Machine-learning estimates, not calculations

Crystal & Theory & Remark & Work per unit area to separate the interface into two free surfaces [J m⁻²] \\
\hline
Sr$_3$V$_2$O$_8$(0001) (R-3m)/MnF$_2$(101) (P4$_2$/mnm) stack & ML-r2SCAN+rVV10 & - & 0.74 \\
Fm-3m Rh(111) on Fm-3m Mg2Sn(110) & ML-r2SCAN+rVV10 & this method failed a lab check: work of separation & 2.94 \\